| formula | functional | remark | result |
|---|---|---|---|
| CdS–In<sub>0.625</sub>Ga<sub>0.375</sub>As<sub>0.1875</sub>P<sub>0.8125</sub> heterointerface grown on AlAs<sub>0.5</sub>Sb<sub>0.5</sub>(001) | ML-HSE06 + spin-orbit coupling | this method failed a lab check | ΔE<sub>v</sub> (CdS relative to In<sub>0.625</sub>Ga<sub>0.375</sub>As<sub>0.1875</sub>P<sub>0.8125</sub>) -1.11 eV |
| Cd<sub>0.5625</sub>Mg<sub>0.4375</sub>Se<sub>0.6875</sub>Te<sub>0.3125</sub>–GaAsSb (81.25% Sb) heterointerface grown on GaSb(110) | ML-HSE06 + spin-orbit coupling | this method failed a lab check | ΔE<sub>v</sub> (Cd<sub>0.5625</sub>Mg<sub>0.4375</sub>Se<sub>0.6875</sub>Te<sub>0.3125</sub> relative to GaAs<sub>0.1875</sub>Sb<sub>0.8125</sub>) -1.40 eV |
| In<sub>0.5625</sub>Al<sub>0.25</sub>Ga<sub>0.1875</sub>As–InP heterointerface grown on InAs(001) | ML-HSE06 + spin-orbit coupling | this method failed a lab check | ΔE<sub>v</sub> (In<sub>0.5625</sub>Al<sub>0.25</sub>Ga<sub>0.1875</sub>As relative to InP) 0.25 eV |
| InP–Sn heterointerface grown on GaAs(110) | ML-HSE06 + spin-orbit coupling | this method failed a lab check | ΔE<sub>v</sub> (InP relative to Sn) -0.95 eV |